Surrogate-model predictions for materials that may not exist.

[ML-DD-RSH-CAM] C12H15BN2 in Fddd, H_C center (remark: further charges may be stable): transition level above valence band (0/-1) = 3.49 eV
[ML-DD-RSH-CAM] AgGaTeS in I212121, Te vacancy (remark: further charges may be stable): transition level above valence band (0/-1) = 1.30 eV
[ML-hybrid DFT (HSE06)] In2AsP in P-4m2, C_As center (remark: further charges may be stable): transition level above valence band (0/-1) = 0.03 eV
[ML-hybrid DFT (HSE06)] CdSiSb2 in I-42d, Sn on Sb's site (remark: further charges may be stable): transition level above valence band (0/-1) = 0.11 eV
[ML-r²SCAN+rVV10 with HSE06 band edges] Cd3In2Se6 in R3, In vacancy (remark: further charges may be stable): transition level above valence band (0/-1) = 0.76 eV
[ML-r²SCAN with HSE06 band edges] Sr3P14 in P21/c, O_P center (remark: further charges may be stable): transition level above valence band (0/-1) = 1.64 eV
[ML-DD-RSH-CAM] HfRa2O4 in I4/mmm, Na_Ra center (remark: further charges may be stable): transition level above valence band (0/-1) = 1.71 eV
[ML-hybrid DFT (HSE06)] CdCu2SiSeS3 in Cm, Li_Cd center (remark: further charges may be stable): transition level above valence band (0/-1) = 0.09 eV
[ML-hybrid DFT (HSE06)] Ga6Ba5O14 in P21/c, Sn_Ga center (remark: further charges may be stable): transition level above valence band (0/-1) = 3.91 eV
[ML-DD-RSH-CAM] A-type scandium(III) oxide, Mg_Sc center (remark: further charges may be stable): transition level above valence band (0/-1) = 1.36 eV
[ML-hybrid DFT (HSE06)] PZT 50/50 in R3m, Al_Zr center (remark: further charges may be stable): transition level above valence band (0/-1) = 0.33 eV
[ML-r²SCAN+rVV10 with HSE06 band edges] Ga4Al2Sc4MgO16 in C2/m, O_Sc center (remark: further charges may be stable): transition level above valence band (0/-1) = 2.17 eV
[ML-r²SCAN+rVV10 with HSE06 band edges] In3ScS6 in P-31c, Ni_In center (remark: further charges may be stable): transition level above valence band (0/-1) = 0.81 eV
[ML-hybrid DFT (HSE06)] calcium gallate in Pna21, Ni_Ca center (remark: further charges may be stable): transition level above valence band (0/-1) = 4.29 eV
[ML-r²SCAN with HSE06 band edges] Rb2Si4O9 in P31m, Si_O center (remark: further charges may be stable): transition level above valence band (0/-1) = 4.25 eV
[ML-DD-RSH-CAM] double perovskite barium calcium tungstate in Fm-3m, W_Ca center (remark: further charges may be stable): transition level above valence band (0/-1) = 5.05 eV